These calculated values have been blurred a little, so none is exact.

Evaluating the migration barrier (in all three dimensions) for interstitial S (S(i)) diffusion in lithium tantalate (R3c, rhombohedral, +2 charge state) with approximate r2SCAN meta-GGA gives about 1.06 eV.
The migration barrier (in all three dimensions) obtained with approximate HSE06 hybrid DFT for interstitial Pd (Pd(i)) diffusion in scandium oxide (Ia-3, bixbyite, +2 charge state, unpaired electrons: 2) (remark: If the spin changes on the way, to 0 unpaired electrons, the barrier in r2SCAN could be as low as 1.37 eV; If the spin changes on the way, to 0 unpaired electrons, the barrier in HSE06 could be as low as 1.28 eV) is 1.9 eV.
Next is interstitial Pd (Pd(i)) diffusion in zinc oxide (P63mc, wurtzite, +1 charge state, unpaired electrons: 1), where approximate r2SCAN meta-GGA puts the migration barrier (within the (0 0 1) plane) at about 0.2 eV.
The value we adopt for the approximate HSE06 hybrid DFT migration barrier (along [1 0 1]) of interstitial Fe (Fe(i)) diffusion in zirconia (P21/c, monoclinic, +3 charge state, unpaired electrons: 3) (remark: If the spin changes on the way, to 5 unpaired electrons, the barrier in r2SCAN could be as low as 2.87 eV; If the spin changes on the way, to 5 unpaired electrons, the barrier in HSE06 could be as low as 2.59 eV) is 3.37 eV.
For a system consisting of Ru migration by the interstitial mechanism in AlN (P63mc, wurtzite, charge +2), the approximate r2SCAN meta-GGA migration barrier (within the (0 0 1) plane) is 2.65 eV.
